Estimates, from a fitted model

Near room temperature, the ML-estimated mean atomic volume of K2Mn3P4O12 (C2/m) is 13.26 Å³.
Typical value at room temperature, ML-estimated volume per atom of Ru4In5Se13: 24 Å^3
Nominal ML-estimated average atomic volume of Ba21P40: 27.1 Å³ per atom
# room-temperature ML-estimated mean atomic volume for Cu0.96Zn0.04H2S2
value = '14.9 Å³'
Figure 3. Structure of TmLa2Pt3, whose ML-estimated average atomic volume is 23.1 Å³.
Students should remember that AgC6O3N2.1S0.9H4 has an ML-estimated volume per atom V₀ of 11.9 Å³.
ML-estimated average volume per atom [WB0.8Si0.2] = 10.91 Å³
Inset: LaNiPt4As3; ML-estimated volume per atom V₀ = 17.11 Å³ per atom.
It is known that Gd2TmAgS5 has an ML-estimated atomic volume Ω of 22 Å³ per atom.
Yes — the room-temperature ML-estimated average volume per atom of InGeRh5 is 14.67 Å³.